These calculated values have been blurred a little, so none is exact

Si2N2O in Cmc21, one C atom in place of a host N atom as a nearest neighbour of the C-on-N substitution
functional: approximate HSE06
binding energy with the Fermi level at the valence band's top: 1.32 eV

monoclinic HfO2 in P21/c, Al_Hf-Li_i complex
functional: approximate HSE06
complex binding energy, Al_Hf(-1) + Li_i(+1) → Al_Hf–Li_i(0): 1.16 eV

cuprite Cu2O, vacancy on the O sublattice paired with interstitial H at nearest-neighbour distance
functional: approximate HSE06
remark: the host may rearrange around H_i(-1)
binding energy evaluated at the conduction band's bottom: 1.18 eV

InGaZnO4 in P2/m, vacancy on the Ga site beside an Al atom occupying a Ga site, an ordered alloy
functional: approximate HSE06
remark: the host may rearrange around Al_Ga–v_Ga(0); Al_Ga–v_Ga can rearrange into a lower defect; the host may rearrange around v_Ga(0); v_Ga can rearrange into a lower defect
binding energy of the 0 complex: -0.17 eV

alpha-quartz SiO2, substitutional Sn on the Si site next to the Ga-on-Si substitution
functional: approximate HSE06
charge-conserving binding energy for Ga_Si(0) + Sn_Si(0) → Ga_Si–Sn_Si(0): 0.13 eV

hexagonal GaN, Li_Ga substitutional defect and the S-on-N substitution side by side
functional: approximate HSE06
equilibrium binding energy at the valence band's top: 0.9 eV

zinc-blende AlAs in F-43m, vacant Al site next to a vacant As site
functional: approximate HSE06
remark: v_Al can rearrange into a lower defect
neutral binding energy: 2.26 eV

zinc-blende InP, nearest-neighbour pair of one O atom in place of a host P atom and the S_P substitutional defect
functional: approximate HSE06
remark: the host may rearrange around O_P–S_P(0)
charge-neutral pair binding energy: 0.42 eV